Estimates from a network trained on simulations (not first-principles results)

compound	symmetry	system	theory	remark	result
Sb(0001)/zinc blende-type BAs(110) interface	-	-	ML-r²SCAN+rVV10 with HSE06 band edges	-	electron barrier 1.29 eV
Ta0.29As0.03Te0.68 glass	-	-	ML-r²SCAN+rVV10	a learned potential made the glass	Young's modulus 30.6 GPa
cubic RbF(100)/rhombohedral NaHoS2(10-14) heterojunction	-	-	ML-r²SCAN+rVV10 with HSE06 band edges	4f levels left out	valence offset (film less substrate) -4.49 eV
K3Au3As2	R-3m	-	ML-HSE06	-	estimated band gap 1.52 eV
Pd(001)/MoSi-terminated A15-type Mo3Si(001) interface	-	-	ML-r²SCAN+rVV10	this method failed a lab check	work of separation 4.55 J/m²
CuCoMnSe3	P21/m	-	ML-r²SCAN+rVV10	-	energy of formation -0.41 eV/atom
(11-20)-oriented Tl4Zn7Sn6Sb10 surface	R3c	-	ML-r²SCAN	-	ionization energy 4.49 eV
Sr2MgPtTe6	Fm-3m	-	ML-r²SCAN	-	energy of formation -0.91 eV/atom
HgCd2Se3	Cc	antisite Cd on the Hg sublattice, in the growth that favours it most	ML-r²SCAN+rVV10 with HSE06 band edges	further charges may be stable	formation energy with Fermi level in mid gap -0.04 eV
film of a-MgZnO2 on InGaAs2	-	-	ML-r²SCAN with hybrid band edges	a learned potential made the glass; this method failed a lab check	electron barrier 1.12 eV
(001)-oriented NaAgSe surface	P4/nmm	-	an ML model of the study of adsorption in HSE06 (starting from r²SCAN's structures)	-	adsorption energy of H by HSE06 1.53 eV
KAg6SbS	P4/mmm	-	ML-r²SCAN, from the Fermi surface	-	mean plasma frequency 3.39 eV